Note: every value here is a machine-learned estimate of the named method's result; none was calculated or measured. Some random noise has been added.

[ML-estimated r2SCAN] The energy of segregation (dopant at the optimal interface site minus dopant in the semiconductor) for Sb on the Si sublattice in the interfacial region of Ni/SiGe(110) (remark: an idealized interface) is -1.07 eV.
In this work, the minimum segregation energy (interface minus semiconductor interior, at the most favourable site) for an interface between C49-TiSi2 (C49) and SiGe(001) containing an extra Li atom between lattice sites (remark: an idealized interface) at the ML-estimated r2SCAN level is -1.1 eV.
The ML-estimated r2SCAN result for the best-site segregation energy (interface minus semiconductor interior) of the B_Si substitutional defect sitting between the Mg (hcp) film and the Si(110) surface (remark: an idealized interface) is -0.5 eV.
According to ML-estimated r2SCAN, the segregation energy (final minus initial energy as the dopant leaves the semiconductor interior for the best interface site) for amorphous Lu0.8Nb0.2O1.7 on Ge(001) with an extra F atom between lattice sites at the interface (remark: an idealized interface; a learned potential made the glass) equals -1.7 eV.
ML-estimated r2SCAN predicts the interfacial segregation energy for an interface between amorphous ScTaO4 and SiGe(001) containing substitutional As (remark: an idealized interface; a learned potential made the glass) to be -0.1 eV.
For an interface between RhGa (relaxed from COD 1540930) and SiGe(110) containing Te on the Si sublattice (remark: an idealized interface), the best-site segregation energy at the ML-estimated r2SCAN level of theory is -1.5 eV.
The bulk-to-interface segregation energy for a single Ag interstitial at the junction of LaPd3 and Si(001) (remark: an idealized interface), according to ML-estimated r2SCAN, is -2.2 eV.
[ML-estimated r2SCAN] The solute segregation energy (energy with the dopant at its preferred interface site less that with it in the semiconductor) for Mg on a host lattice site at the amorphous Dy0.6Hf0.4O1.7/SiGe3(001) interface (remark: an idealized interface; a learned potential made the glass) is -4.0 eV.
At the ML-estimated r2SCAN level, the dopant segregation energy (positive if the dopant prefers the semiconductor interior to every interface site) for the Y (hcp)/Si(110) heterointerface hosting a single Pt interstitial (remark: an idealized interface) is about -3.3 eV.
With exchange and correlation described by ML-estimated r2SCAN, the interfacial segregation energy for interstitial Nb sitting between the VGe2 (CrSi2 type) film and the SiGe(001) surface (remark: an idealized interface) is -2.2 eV.
Evaluating the segregation energy (final minus initial energy as the dopant leaves the semiconductor interior for the best interface site) for one Al atom in an interstitial position located at the Si(001)/RuZn3 boundary (remark: an idealized interface) with ML-estimated r2SCAN gives -2.4 eV.
The segregation energy (best interface site versus semiconductor bulk, negative values favour pile-up) for the Hf5Si3/Si(111) heterointerface hosting an extra Li atom between lattice sites (remark: an idealized interface), according to ML-estimated r2SCAN, is -0.6 eV.
As for one B atom in an interstitial position at the SiGe(110) face beneath a layer of ZrGe2 (C49) (remark: an idealized interface), the segregation energy (minimum dopant energy over interface sites minus its energy within the semiconductor) with ML-estimated r2SCAN comes out at -3.6 eV.
In the ML-estimated r2SCAN description of B substituting for Si at the interface of Si(001) with an overlayer of amorphous Al0.6Nd0.4O1.5 (remark: an idealized interface; a learned potential made the glass), the best-site segregation energy is about -0.46 eV.
Turning to an interstitial Mo atom at the Sr (fcc)/Si(001) interface (remark: an idealized interface), the ML-estimated r2SCAN dopant segregation energy (positive if the dopant prefers the semiconductor interior to every interface site) amounts to about -1.4 eV.
